compound, symmetry, case, method, mode-heat-capacity-weighted average anharmonic linewidth as a percentage of frequency
BiF3, Pnma, at 300 K, ML-DFT (r2SCAN), 7.24
F4 S2 Sc2 Sr1, #11, at a temperature of 300 K, ML-DFT (r2SCAN), 3.02
LaSF, P63/mmc, at 300 K, ML-DFT (r2SCAN), 2.34
Co1 O8 Se2 Zn1, #1, at a temperature of 300 K, ML-r²SCAN+U, 3.97
BaGaP2N5, P212121, at 300 K, ML-DFT (r2SCAN), 1.04
PaMnSbO6, P42nm, at 300 K, ML-r²SCAN+U, 1.64
N2 S1 Se2 Y4, #12, at a temperature of 300 K, ML-DFT (r2SCAN), 1.11
Cd1 Li2 Mn4 Se4, #157, at a temperature of 300 K, ML-DFT (r2SCAN), 3.72
Al2 Ca2 O7 Si1, #4, at a temperature of 300 K, ML-DFT (r2SCAN), 4.48
Ba2YCl7, P-43n, at 300 K, ML-r²SCAN+rVV10, 6.14
Li2Th2MnCr2O10, P-1, at 300 K, ML-r²SCAN+U, 2.05
Ge1 Ra1 Se2, #26, at a temperature of 300 K, ML-r²SCAN+rVV10, 2.25
Ba3 Cr1 I1 Mg4 O12, #164, at a temperature of 300 K, ML-DFT (r2SCAN), 2.15
Be1 Mn1 O2, #33, at a temperature of 300 K, ML-r²SCAN+U, 1.14
Ge1 Mn1 Rb2 S2 Te2, #5, at a temperature of 300 K, ML-DFT (r2SCAN), 4.21
Nd1 O5 Y1 Zn2, #4, at a temperature of 300 K, ML-DFT (r2SCAN), 4.21
Al1 O5 Sb1 Sr2, #57, at a temperature of 300 K, ML-DFT (r2SCAN), 2.46
LaTeF, P-6m2, at 300 K, ML-DFT (r2SCAN), 1.43
Al1 Ga1 O4 Pb1, #2, at a temperature of 300 K, ML-r²SCAN+U, 2.61
K1 Mo1 Nb1 O6, #46, at a temperature of 300 K, ML-DFT (r2SCAN), 5.30
Hf1 S8 Sc3 Tl3, #166, at a temperature of 300 K, ML-r²SCAN+rVV10, 4.54
Ga2 Mo1 O6 V1, #7, at a temperature of 300 K, ML-r²SCAN+U, 1.64
Ac2 Ca1 O6 Zr1, #14, at a temperature of 300 K, ML-DFT (r2SCAN), 4.32
Ba2Mg(FeO3)2, C2/m, at 300 K, ML-DFT (r2SCAN), 3.02